Estimates, from a fitted model

Each compound, then its ML-estimated static dielectric constant
Cu0.9Mn0.1SeO3 (Pnma) is 10.5
Ga₁.₉₈Sc₀.₀₂O₃ (#12) is 11.2
Sr₀.₈Ba₁.₂HoNbCe₀.₀₁₈O₆.₀₃₆ is 35.8
TiCd₀.₉₉Ca₀.₀₁O₃ is 32.7
Na₁.₈₆Ag₀.₁₄MoO₄ is 6.8
Sn₄As₃H₆C₂ClO₁₂ is 10.5
LaB₄.₉₈Ca₀.₀₂O₉ is 7.9
SrAlCr₃O₇ is 11.1
Ba2La0.2Y0.8NbLu0.016O6.032 is 44.8
I₂O₇ is 7.6
KGdMoWO₈ (#88) is 10.7
Zn₀.₁B₀.₉N is 6.8
SrBaInNbLa0.036O6.054 is 28.8
AgAs₀.₅₅Nb₀.₄₅O₃ is 20.1
Sr₂CeTiSi₂S₁₀ is 15.7
aluminium monosulfide (AlS) is 8.7
CdNi₂SeO₆ is 9.3
LaCdO₃ is 24.8
CaYAlB₂O₇ is 10.9
Li3SbNd0.0531Bi0.0059O4.089 is 11.6
ErNbSnO₆ is 19.9
Na₃Sb₄ is 19.0
Zr₀.₀₈PbTi₀.₉₂O₃ is 118
Ba5Nb2P2O15 is 13.9